Machine-learning estimates, not calculations

We ran ML-estimated HSE06 on the (Na<sub>i</sub> + F<sub>i</sub>) complex in alpha-Al<sub>2</sub>O<sub>3</sub> and found that its pair binding energy for F<sub>i</sub><sup>-</sup> + Na<sub>i</sub><sup>+</sup> → (F<sub>i</sub>-Na<sub>i</sub>)<sup>0</sup> (positive = bound) is 0.86 eV.
When interstitial Be next to interstitial N in cubic Y2O3 (space group Ia-3) is calculated with estimated HSE06, the pair binding energy for E<sub>F</sub> at the CBM (positive = bound) is 0.55 eV.
When the (Zn<sub>Si</sub> + Ca<sub>Si</sub>) complex in beta-Si<sub>3</sub>N<sub>4</sub> (space group P6<sub>3</sub>/m) is calculated with surrogate HSE06, the pair binding energy for Ca<sub>Si</sub><sup>0</sup> + Zn<sub>Si</sub><sup>0</sup> → (Ca<sub>Si</sub>-Zn<sub>Si</sub>)<sup>0</sup> (positive = bound) is 1.47 eV.
We ran ML-predicted HSE06 on the (Ta<sub>Ga</sub> + Ge<sub>Ga</sub>) complex in zinc-blende GaAs (space group F-43m) and found that its pair binding energy for neutral pair from neutral constituents (positive = bound) is 0.06 eV.
When the (H<sub>i</sub> + Zr<sub>Hf</sub>) complex in HfO<sub>2</sub> (space group Pca2<sub>1</sub>) is calculated with ML-predicted HSE06, the pair binding energy for Zr<sub>Hf</sub><sup>0</sup> + H<sub>i</sub><sup>-</sup> → (Zr<sub>Hf</sub>-H<sub>i</sub>)<sup>-</sup> (positive = bound) is 0.11 eV.
When the (K<sub>i</sub> + N<sub>O</sub>) complex in cuprite Cu<sub>2</sub>O is calculated with estimated HSE06, the pair binding energy for E<sub>F</sub> at the VBM (positive = bound) is 0.16 eV.
When Hf on In's site next to a vacancy of O in bixbyite In2O3 (space group Ia-3) is calculated with ML-estimated HSE06, the pair binding energy for neutral pair from neutral constituents (positive = bound) is -0.56 eV.
We ran ML-HSE06 on the (Ga<sub>Zr</sub> + Ga<sub>O</sub>) complex in ZrSiO<sub>4</sub> (space group I4<sub>1</sub>/amd) and found that its pair binding energy for Ga<sub>O</sub><sup>-</sup> + Ga<sub>Zr</sub><sup>-</sup> → (Ga<sub>O</sub>-Ga<sub>Zr</sub>)<sup>2-</sup> (positive = bound) is 0.77 eV.
We ran surrogate HSE06 on the (Li<sub>i</sub> + Li<sub>Si</sub>) complex in quartz (SiO<sub>2</sub>) (space group P3<sub>2</sub>21) and found that its pair binding energy for Li<sub>Si</sub><sup>-</sup> + Li<sub>i</sub><sup>+</sup> → (Li<sub>Si</sub>-Li<sub>i</sub>)<sup>0</sup> (positive = bound) is 2.42 eV.
We ran ML-estimated HSE06 on the (S<sub>C</sub> + Mg<sub>Si</sub>) complex in 4H-SiC (space group P6<sub>3</sub>mc) and found that its pair binding energy for E<sub>F</sub> at midgap (positive = bound) is 2.67 eV.
We ran estimated HSE06 on interstitial H next to interstitial Na in β-Ga2O3 (space group C2/m) and found that its pair binding energy for H<sub>i</sub><sup>+</sup> + Na<sub>i</sub><sup>+</sup> + 2 e⁻ → (H<sub>i</sub>-Na<sub>i</sub>)<sup>0</sup> (positive = bound) is 0.01 eV.
When the (Ru<sub>Ge</sub> + P<sub>Ge</sub>) complex in diamond-cubic Ge is calculated with ML-HSE06, the pair binding energy for E<sub>F</sub> at midgap (positive = bound) is 0.19 eV.